# Surrogate-model predictions for real and hypothetical materials (not simulated directly)

Calculations on Ba3Sr2Al5Ge (#187) with ML-r2SCAN yield a hydrostatic bulk modulus of 34 GPa. Calculations on La2Ga6BC (#10) with ML-r2SCAN yield a hydrostatic bulk modulus of 84 GPa. Calculations on Ba2ZnSi2OS6 (P-421m) with ML-r2SCAN yield a hydrostatic bulk modulus of 49 GPa. With ML-r2SCAN+U+rVV10, we obtain for Ag3Cu4F12 (C2/m) a hydrostatic bulk modulus of 66 GPa. Calculations on CoZr2Cu3Sb3 (#38) with ML-r2SCAN yield a hydrostatic bulk modulus of 117 GPa. Calculations on RaMoO4 (#12) with ML-r2SCAN yield a hydrostatic bulk modulus of 42 GPa. With ML-r2SCAN+U, we obtain for Ce7Cu2O16 (#70) a hydrostatic bulk modulus of 169 GPa. With ML-r2SCAN+rVV10, we obtain for Mg18H20P2N8 (#2) a hydrostatic bulk modulus of 41 GPa.